This document contains no calculations or measurements, only machine-learned estimates of what each named method would give. Some random noise has been added.

The estimated HSE06 value of the binding energy (positive if they attract) (between neutral defects) for the (V(F)–Pt(i)) defect complex in fluorite CaF2 is 2.5 eV.
The minimum segregation energy (interface minus semiconductor interior, at the most favourable site) that estimated r2SCAN assigns to the In_Ge substitutional defect placed at the Au (fcc)-on-Ge(110) interface (remark: an idealized interface) is about -1.10 eV.
Q: What is the estimated HSE06 binding energy E_b (> 0 is attractive) for neutral pair from neutral constituents for the (H(i)–Ni(i)) defect complex in Si-I? A: 1.27 eV.
The entry for the Ni(111)/SrMoO₄(001) interface after the addition of S at a coverage of 0.17 ML (remark: this method failed a lab check: a work of adhesion's change between two substrates) records the estimated r²SCAN+rVV10 relaxed separation work (lower of the values for leaving the impurity on the film or on the substrate) as 0.5 J/m^2.
For an interface between a-Al₂O₃ and Si₃Ge(001) containing one N atom in an interstitial position (remark: an idealized interface; a learned potential made the glass), the interface segregation energy (lowest-energy interface site minus semiconductor bulk site) expected from estimated r2SCAN is -2.5 eV.
If estimated r2SCAN is used for a film of Mg(0001) on TiB(210) with a sheet density of 6.4e14 H atoms per cm² at the interface (remark: not checked against measurements), the resulting film-substrate work of separation (including relaxation, with the impurity remaining on the surface where it is more stable) is 1.4 J/m^2.
Estimated HSE06 puts the association energy (energy released on pairing) for neutral defects for a defect pair of arsenic replacing tellurium and interstitial palladium in cubic ZnTe at 1.62 eV.
The estimated r2SCAN data give the segregation energy (minimum dopant energy over interface sites minus its energy within the semiconductor) for one P atom in place of a host Si atom at the Si(111) face beneath a layer of Zr (remark: an idealized interface) as about -1.2 eV.
Next is the Pt(001)/WO₃(010) junction incorporating 9.0 atoms of F per square nanometre (remark: this method failed a lab check: a work of adhesion's change between two substrates), where estimated r²SCAN+rVV10 puts the interfacial work of separation at about 0.94 J/m^2.
In estimated r²SCAN+rVV10, the film-substrate work of separation (including relaxation, with the impurity remaining on the surface where it is more stable) associated with a film of Ag(001) on BaF₂(111) with 2.0 atoms/nm² of Zr at the interface (remark: this method failed a lab check: a work of adhesion's change between two substrates) is 0.9 J/m^2.
